Estimates, from a fitted model

For each compound: ML-estimated volume per atom [Å³]; ML-estimated shear modulus [GPa]; ML-estimated thermal conductivity λ [W/(m K)]
KSr4Bi3O, 33.1 19.7 0.9
H2PbGeIO, 20.8 10.1 0.9
LiH4CoCO4, 9.15 18.8 1.8
Sr4Ag3Ge20, 22.3 26.4 7.0
Ga2Ge2S9, 23.7 16.4 2.8
Y3Co2Si7, 16.77 67 14
Sr2ZnO2Co2Se2, 17.04 36.9 2.1
GdLu2, 30.3 27.3 9
Ba8Hf2S13, 28.2 26.2 0.73
Rb2Ti3Cl14, 27.8 6.8 0.71
HC3OF3, 11.30 4.64 1.8
LiCu3TiO4 [P-43m], 11.33 34.9 1.8
FeSb2Se, 22.0 40.7 3.6
Sr2Ni3P4H2O16, 11.05 47.6 2.5
Cs2Fe2O(VO4)2, 17.37 20.5 2.2
LaBPt4, 16.41 71 25
Si10H4V2O3, 14.40 47.5 5.9
CrFeMo6H38O40, 10.07 13.3 1.8
Na6MoPb2O10, 13.48 31.1 1.4
K2SnI0.06Cl5.94 [#225], 27.9 6.9 0.9
K3ErP2, 31.2 12.2 1.5
CaGa2Si3H6O13 [#9], 10.63 31.6 2.3
CaTbO3, 13.84 65 3.6
K4Zn3F10, 14.07 31.9 3.6
GeNb2O6 [#9], 12.26 58 2.6
SrCuPF, 16.90 39.4 2.6
KNa2Si17, 20.0 45.8 13
Cs1.25Rb0.75FeC5S6O, 24.4 8.8 1.2
La2Zn2S2O3, 16.97 45.8 2.5
SrAsSe3, 27.3 15.8 0.78
K2SiLi6O12, 11.37 25.2 1.5
Co2FeF6, 11.83 35.7 3.5